Task: estimate the ML-HSE06 with spin–orbit coupling result for the ZnS1−xTex (x = 0.6875)/In0.5Al0.5As0.3125P0.6875 heterojunction on Ge(110) (remark: this method failed a lab check).
Answer: VBO (ZnS0.3125Te0.6875 relative to In0.5Al0.5As0.3125P0.6875) 0.39 eV

Task: estimate the ML-HSE06 with spin–orbit coupling result for the HgxCd1−xTe (x = 0.625)/ZnTe heterojunction on ZnTe(001) (remark: this method failed a lab check).
Answer: VBO (Hg0.625Cd0.375Te relative to ZnTe) 0.51 eV

Task: estimate the ML-HSE06 with spin–orbit coupling result for the GaAs1−xSbx (x = 0.625)/In0.5Al0.25Ga0.25As heterojunction on InAs(001) (remark: this method failed a lab check).
Answer: VBO (GaAs0.375Sb0.625 relative to In0.5Al0.25Ga0.25As) 0.48 eV

Q: What does ML-HSE06 with spin–orbit coupling give for the In0.5625Al0.4375As0.9375Sb0.0625/InxGa1−xSb (x = 0.25) heterojunction on GaSb(110) (remark: this method failed a lab check)?
A: The VBO (In0.5625Al0.4375As0.9375Sb0.0625 relative to In0.25Ga0.75Sb) is -0.77 eV.